Rough figures, taken from calculations and perturbed at random

hexagonal BN, B_N-Mg_B pair by approximate HSE06 → CBM-referenced depth of ε(0/-1) 2.77 eV
monoclinic ZrO2 in P21/c, C_O-Sc_Zr complex by approximate HSE06 (remark: C_O–Sc_Zr(+3) has rearranged away from the named sites) → transition level below conduction band (+5/+3) 2.45 eV
rhombohedral LaAlO3, first-neighbour pair formed by a vacancy left by a missing O atom and N on the O sublattice by approximate HSE06 → transition level below conduction band (+2/+1) 3.59 eV
bixbyite In2O3 in Ia-3, N_O-Si_In complex by approximate HSE06 (remark: the host may rearrange around N_O–Si_In(+2)) → ε(+2/0) measured down from the conduction band edge 0.41 eV
quartz-type GeO2, Hf on Ge's site next to Y on Ge's site by approximate HSE06 (remark: Hf_Ge–Y_Ge(0) is lower with its parts further apart; Hf_Ge–Y_Ge(-1) is lower with its parts further apart) → distance of the 0/-1 level below the conduction band 3.18 eV
β-Ga2O3 in C2/m, C on the O sublattice as a nearest neighbour of one C atom in place of a host O atom by approximate HSE06 (remark: C_O–C_O(+6) may not be converged; C_O–C_O(+4) may not be converged; the host may rearrange around C_O–C_O(+4); the host may rearrange around C_O–C_O(+6)) → transition level below conduction band (+6/+4) 3.58 eV
3C-SiC, empty Si lattice site in the first coordination shell of B substituting for C by approximate HSE06 (remark: B_C–v_Si(+1) can rearrange into a lower defect; B_C–v_Si(0) can rearrange into a lower defect) → energy of the +1/0 transition below the conduction band bottom 1.72 eV
polar orthorhombic HfO2, C_O substitution by approximate HSE06 → +2/+1 level below the conduction band minimum 3 eV
C in Fd-3m, nearest-neighbour configuration of an extra C atom between lattice sites and interstitial C by approximate HSE06 → transition level below conduction band (+1/0) 4.78 eV
wurtzite GaN in P63mc, As_N-Li_Ga pair by approximate HSE06 (remark: As_N–Li_Ga(+2) can rearrange into a lower defect; As_N–Li_Ga(+2) has rearranged away from the named sites; As_N–Li_Ga can rearrange into a lower defect) → transition level below conduction band (+2/+1) 1.95 eV
α-quartz SiO2, N at a site normally held by O and a single S atom replacing O on neighbouring sites by approximate HSE06 → CBM-referenced depth of ε(0/-1) 3.57 eV
cuprite Cu2O, Cl on O's site next to N on O's site by approximate HSE06 (remark: Cl_O–N_O(-1) has rearranged away from the named sites; Cl_O–N_O can rearrange into a lower defect) → E_C − ε(0/-1) 0.35 eV
diamond cubic Si in Fd-3m, Pt substituting for Si next to S on the Si site by approximate HSE06 → CBM-referenced depth of ε(+2/+1) 0.11 eV
anatase TiO2, Mg on Ti's site next to Nb on Ti's site by approximate HSE06 (remark: the host may rearrange around Mg_Ti–Nb_Ti(+1)) → +1/-1 transition level relative to the CBM (downward) 2.88 eV
bixbyite Y2O3, nearest-neighbor pair of a vacant Y site and a V_O vacancy by approximate HSE06 (remark: the host may rearrange around v_O–v_Y(+2)) → distance of the +2/-1 level below the conduction band 4.59 eV
CuAu-I ordered InGaAs2, complex of an extra H atom between lattice sites and the Te_As substitutional defect at nearest-neighbour separation, an ordered alloy by approximate HSE06 (remark: the host may rearrange around Te_As–H_i(0)) → energy of the +2/0 transition below the conduction band bottom 0.34 eV
bixbyite Sc2O3, vacancy of O next to a vacancy of O by approximate HSE06 → energy of the +2/+1 transition below the conduction band bottom 1.96 eV